| compound | symmetry | case | theory | remark | result |
|---|---|---|---|---|---|
| C<sub>8</sub>H<sub>16</sub>Br<sub>4</sub>O<sub>5</sub> | No. 4 | - | ML-hybrid DFT (HSE06) | - | estimated band gap 5.28 eV |
| Pb(CO<sub>3</sub>)<sub>2</sub> | No. 62 | - | ML-r²SCAN+rVV10 | - | bulk modulus 49.9 GPa |
| Y4Zr4GaSi2 | C2/m | - | ML-DFT (r2SCAN) | - | bulk modulus 78 GPa |
| CdGaIO6 | P-31c | (10-10) surface, from the bulk band edges | ML-hybrid DFT (HSE06) | - | ionization energy 9.20 eV |
| cubic LaPd<sub>3</sub>(100)/rhombohedral GST124(0001) junction | - | - | ML-r²SCAN+rVV10 | this method failed a lab check | work of separation 1.73 J/m² |
| amorphous Al40In18Se34Te8 | - | - | ML-r²SCAN with HSE06's shift | a learned potential made the glass; this method failed a lab check | estimated Tauc gap 1.56 eV |
| amorphous 44.6La<sub>2</sub>O<sub>3</sub>–46.2ZrO<sub>2</sub>–9.2Al<sub>2</sub>O<sub>3</sub> (mol%) | - | - | ML-r²SCAN+rVV10 | a learned potential made the glass | density 5.75 g/cm³ |
| amorphous Si70Al22Ti8 oxide | - | - | ML-DFT (r2SCAN) | a learned potential made the glass | formation energy -2.96 eV/atom |
| Tm<sub>6</sub>Sc<sub>3</sub>In<sub>2</sub>Fe<sub>3</sub>B<sub>4</sub> | No. 191 | - | ML-DFT (r2SCAN) | - | formation energy -0.39 eV/atom |
| AlScUO<sub>6</sub> | No. 163 | - | ML-hybrid DFT (HSE06) | - | estimated band gap 3.55 eV |
| junction between Ga<sub>0.4375</sub>Al<sub>0.5625</sub>Sb and Mg<sub>0.5</sub>Zn<sub>0.5</sub>Se grown on Zn<sub>0.5</sub>Mg<sub>0.5</sub>Se(001) | - | - | ML-HSE06 + spin-orbit coupling | this method failed a lab check | electron barrier from the first layer into the second -0.12 eV |
| amorphous As<sub>15</sub>Se<sub>66</sub>S<sub>19</sub> | - | - | ML-r²SCAN+rVV10 | a learned potential made the glass | formation energy 0.06 eV/atom |
| B<sub>26</sub>N | No. 111 | - | ML-SCAN | - | estimated band gap 0.00 eV |
| Lu<sub>2</sub>OS<sub>2</sub> | No. 14 | - | ML-hybrid DFT (HSE06) | - | estimated band gap 3.70 eV |
| Zr<sub>3</sub>Ta<sub>2</sub>Mn<sub>16</sub>Ir<sub>3</sub> | No. 148 | - | ML-DFT (r2SCAN) | - | formation energy -0.19 eV/atom |
| CrRu<sub>2</sub>Ir<sub>5</sub> | No. 42 | (1 0 0) face | ML-RPBE | - | adsorption energy of O by RPBE -0.07 eV |
| Li<sub>11</sub>HfAs<sub>5</sub> | No. 8 | - | ML-DFT (r2SCAN) | - | electronic permittivity by r2SCAN 7.37 |
| In<sub>26</sub>CN<sub>27</sub> | No. 216 | (3 3 1) face | ML-DFT (r2SCAN) | - | work function 4.88 eV |
| amorphous Ge<sub>20</sub>As<sub>14</sub>Si<sub>29</sub>Sb<sub>37</sub> | - | - | ML-DFT (r2SCAN) | a learned potential made the glass | static dielectric constant 22.8 |
| EuPdSn | No. 62 | - | ML-DFT (r2SCAN) | - | formation energy -0.87 eV/atom |
| I impurity in Cu at T = 450 K | - | - | ML-DFT (r2SCAN) | - | free energy of segregation to grain boundaries -1.31 eV |
| amorphous 35.3Al<sub>2</sub>O<sub>3</sub>–49.6HfO<sub>2</sub>–15La<sub>2</sub>O<sub>3</sub> (mol%) | - | - | ML-DFT (r2SCAN) | a learned potential made the glass | static dielectric constant 15.5 |
| Sc<sub>5</sub>SmN<sub>6</sub> | No. 12 | Sc–Sm antisite pair, charge: 0 | ML-DFT (r2SCAN) | - | energy to exchange two nearby atoms -0.19 eV |
| Li<sub>3</sub>LaY<sub>2</sub>S<sub>2</sub>O<sub>4</sub> | No. 9 | - | ML-DD-r²SCANH with spin-orbit coupling | - | estimated band gap 5.20 eV |
| K<sub>2</sub>SnO<sub>3</sub> | No. 36 | at 300 K | ML-DFT (r2SCAN) | - | isotopically pure lattice thermal conductivity 1.88 W/(m K) |
| KNaSmTaO<sub>5</sub> | No. 129 | - | ML-DFT (r2SCAN) | - | static dielectric constant 12.0 |
| zirconia with a largely disordered Ti<sub>3</sub>Y metal gate, with 7 interfacial O atoms per nm² | - | - | ML-DFT (r2SCAN) | a learned potential made the glass | unrelaxed work of separation 3.92 J/m² |
| zirconia with a BeTi metal gate, with 2 interfacial O atoms per nm² | - | - | ML-DFT (r2SCAN) | a learned potential made the glass | unrelaxed work of separation 4.33 J/m² |
| Bi<sub>6</sub>SnO<sub>12</sub> | No. 148 | (21-31) face | ML-DFT (r2SCAN) | - | work function 5.45 eV |
| amorphous Hf<sub>0.62</sub>Si<sub>0.38</sub>O<sub>0.918</sub>N<sub>0.721</sub> | - | - | ML-r²SCAN+rVV10 | a learned potential made the glass | Young's modulus 151 GPa |
| Ac<sub>2</sub>NiZrO<sub>6</sub> | No. 14 | at 300 K | ML-r²SCAN+U | - | isotopically pure lattice thermal conductivity 3.5 W/(m K) |
| MgBe<sub>2</sub>S<sub>3</sub> | No. 9 | (0 1 0) face, from the bulk band edges | ML-hybrid DFT (HSE06) | - | ionization energy 6.81 eV |